Estimates, from a fitted model

ML-estimated elastic constant C12 [GPa]
Cd$_{0.93}$Cu$_{0.07}$S | 50
SiGeTe3 | 25.4
Zn$_{0.03}$Cd$_{0.97}$Te (space group F-43m) | 38.2
La$_{0.6}$Tb$_{0.4}$As | 36.9
In$_{2}$TeO$_{6}$ (indium tellurate) (space group P4$_{2}$/mnm) | 159
GeSe$_{0.15}$Te$_{0.85}$ (space group R3m) | 19.5
Al1.98Ca0.12Fe0.47Ge2.25Mn2.43O12Si0.75 | 112
K2PdBr6 | 13.3